# Output of a DFT surrogate for real and hypothetical materials (not calculations)

At the ML-r²SCANh level, monoclinic Mg1 N6 Sc4 Zr1 (space group C2/m, no. 12) shows a heat of formation of -2.01 eV per atom.
According to ML-r2SCAN meta-GGA, triclinic bismuth octaborate (Bi$_{2}$B$_{8}$O$_{15}$) (space group P$\bar{1}$, no. 2) has an estimated electronic band gap of 4.76 eV.